Estimated by a model fitted to DFT

monoclinic HfO2 (P21/c), nearest-neighbour pair of an interstitial F atom and As occupying one Hf site; ML-predicted HSE06 (remark: shallow levels aren't counted); position of the +2/+1 level above the VBM 0.3 eV
3C-SiC (F-43m), nearest-neighbor pair of Sr at a Si site and N substituting for C; ML-estimated HSE06; binding energy (positive if they attract) (between neutral defects) 3.07 eV